Formula; Space group; Case; Functional; Remark; Result
a-Ga2O3–La2O3–Ta2O5 (53 mol% Ga2O3, 40 mol% La2O3, 7 mol% Ta2O5); -; -; ML-r²SCAN; a learned potential made the glass; ΔE_form -2.88 eV/atom
ThTl2Sn4S7; P-1; -; ML-r2SCAN+rVV10; -; Tr(κL)/3 of the isotopically pure material at 300 K (BTE, r2SCAN functional) 0.61 W/(m·K)
Sr; P6_3/mmc; Zn in dilute solid solution; ML-r²SCAN; -; solution energy E_sol (elemental solute reference) 0.33 eV
In0.625Al0.375As0.25P0.75/In0.4375Al0.5625As on InP(001); -; -; ML-HSE06 + spin-orbit coupling; this method failed a lab check; band offset VBM(In0.625Al0.375As0.25P0.75) − VBM(In0.4375Al0.5625As) -0.14 eV
VO2F; Pnma; (100) surface; ML-r2SCAN+rVV10; -; specific surface energy 0.23 J m-2
Cr(110) on a Ga-terminated Ti2GaC(0001) substrate; -; -; ML-r2SCAN+rVV10; this method failed a lab check; ideal work of separation 3.63 J m-2
Tl3Y3PaS8; R-3m; -; ML-HSE; -; estimated bandgap energy 1.83 eV
a-Te63Se33Ge4; -; -; ML-r2SCAN+rVV10; a learned potential made the glass; per-atom formation energy 0.09 eV/atom
β-Al0.75In0.25GaO3/β-Al0.75In0.5Ga0.75O3 on β-Al0.75Ga1.25O3(010); -; -; an ML model of a dielectric-dependent hybrid + spin-orbit coupling; this method failed a lab check; band offset CBM(β-Al0.75In0.5Ga0.75O3) − CBM(β-Al0.75In0.25GaO3) -0.62 eV
a-Si0.42Al0.41Ta0.14Sc0.03O1.69N0.11; -; -; ML-HSE; a learned potential made the glass; estimated bandgap energy with band tails included 4.61 eV
GaGeTe3; P-31m; temp. 300 K; ML-r2SCAN+rVV10; -; lattice thermal conductivity κl in the absence of isotopic disorder 1.16 W/(m·K)
AlP–AlAs1−xSbx (x = 0.5) heterointerface, pseudomorphic on InP(001); -; -; ML-HSE06 + spin-orbit coupling; this method failed a lab check; band offset VBM(AlP) − VBM(AlAs0.5Sb0.5) -0.63 eV